1. amorphous Ta79B21 oxide: ML-r2SCAN (remark: a learned potential made the glass) static dielectric constant 15.7
2. amorphous Sn46In24Ga21Hf9 oxide: ML-r2SCAN (remark: a learned potential made the glass) static dielectric constant 14.9
3. melt-quenched amorphous In0.59Sn0.29Ga0.12O1.645: ML-r2SCAN (remark: a learned potential made the glass) static dielectric constant 15.3
4. melt-quenched amorphous As12Ba10S36Sn42: ML-r2SCAN (remark: a learned potential made the glass) static dielectric constant 25.3
5. melt-quenched amorphous Al2O3-TiO2-HfO2-MgO (23.3 mol% HfO2, 22.7 mol% Al2O3 and 16 mol% MgO, balance TiO2): ML-r2SCAN (remark: a learned potential made the glass) static dielectric constant 16.1
6. melt-quenched amorphous Al2O3-BaO-SiO2 (31.7 mol% BaO and 24.5 mol% SiO2, balance Al2O3): ML-r2SCAN (remark: a learned potential made the glass) static dielectric constant 8.9
7. melt-quenched amorphous Hf0.5Si0.28Y0.22OxNy (N/(N+O) = 0.51): ML-r2SCAN (remark: a learned potential made the glass) static dielectric constant 18.7
8. amorphous Ta49Nb44Si7 oxide: ML-r2SCAN (remark: a learned potential made the glass) static dielectric constant 18.9